Surrogate-model predictions

ML-predicted r2SCAN+rVV10 run on SrY2O4 (100) deposited on LiI (110) finished: work of separation per unit area = 0.5 J/m2
ML-predicted r2SCAN+rVV10 run on Ni3Se2 (01-12) deposited on Cu2SnTe3 (010) finished: work of separation per unit area = 1.35 J/m2
ML-predicted r2SCAN+rVV10 run on HfSi2 (010) deposited on Au (110) finished: work of separation per unit area = 2.96 J/m2
ML-predicted r2SCAN+rVV10 run on TiGe2 (111) deposited on MgB2 (10-10) finished: work of separation per unit area = 2.33 J/m2